a-Si₂₉.₁Al₆.₁Sc₃.₁O₄₁.₄N₂₀.₄ was studied in ML-HSE06 (remark: a learned potential made the glass), where its predicted E_g including tail states equals 4.33 eV.
a-Si₂₇.₂Al₁₂.₂O₃₆.₄N₂₄.₂ was studied in ML-r²SCAN (remark: a learned potential made the glass), where its predicted E_g including tail states equals 3.62 eV.
a-Al-Mg-O (cation ratio Al:Mg = 76:24) was studied in ML-r²SCAN (remark: a learned potential made the glass), where its predicted E_g including tail states equals 3.88 eV.
Within ML-r²SCAN, amorphous silicon lanthanum tantalum aluminum oxide (Si₀.₆₂La₀.₂₃Ta₀.₁₂Al₀.₀₃O₁.₉₃) (remark: a learned potential made the glass) is found to have a predicted E_g including tail states of 4.26 eV.
a-Si-Mg-O (cation ratio Si:Mg = 84:16) was studied in ML-HSE06 (remark: a learned potential made the glass), where its predicted E_g including tail states equals 5.74 eV.
Within ML-HSE06, a-Te-Ge-As-Ga (26 at.% Ge, 20 at.% As and 15 at.% Ga, balance Te) (remark: a learned potential made the glass) is found to have a predicted electronic gap not counting tail states of 1.46 eV.
amorphous Mg68As32 oxynitride with 36% N was studied in ML-HSE06 (remark: a learned potential made the glass), where its predicted E_g including tail states equals 3.43 eV.
Within ML-HSE06, a-Ta₂₁.₅Si₉.₂O₆₃.₈N₅.₅ (remark: a learned potential made the glass) is found to have a predicted E_g including tail states of 4.11 eV.
Within ML-r2SCAN+D3, a-Se-Ga-Sb-As (13 at.% Ga, 12 at.% Sb and 8 at.% As, balance Se) (remark: a learned potential made the glass) is found to have a predicted electronic gap not counting tail states of 1.36 eV.
Within ML-r²SCAN, a-Si₃₁.₁Mg₈.₈O₃₈.₅N₂₁.₆ (remark: a learned potential made the glass) is found to have a predicted E_g including tail states of 3.46 eV.
Within ML-HSE06, a-Al₁₇.₈Si₁₆.₆Sc₇O₃₅.₂N₂₃.₄ (remark: a learned potential made the glass) is found to have a predicted E_g including tail states of 4.09 eV.
amorphous strontium aluminum silicon oxide (Sr₀.₅Al₀.₃₄Si₀.₁₆O₁.₃₃) was studied in ML-HSE06 (remark: a learned potential made the glass), where its predicted E_g including tail states equals 4.83 eV.
Within ML-HSE06, a-Se-Sb-Ge-As (24 at.% Sb, 16 at.% Ge and 10 at.% As, balance Se) (remark: a learned potential made the glass) is found to have a predicted electronic gap not counting tail states of 1.80 eV.
amorphous Sb60Sr40 oxide was studied in ML-r²SCAN (remark: a learned potential made the glass), where its predicted E_g including tail states equals 2.91 eV.
Within ML-r²SCAN, a-Al₂₂.₃Si₁₆.₈O₄₈N₁₂.₈ (remark: a learned potential made the glass) is found to have a predicted E_g including tail states of 3.57 eV.
a-Te-Se-Ge-As (33 at.% Se, 23 at.% Ge and 10 at.% As, balance Te) was studied in ML-r2SCAN+D3 (remark: a learned potential made the glass), where its predicted electronic gap not counting tail states equals 1.23 eV.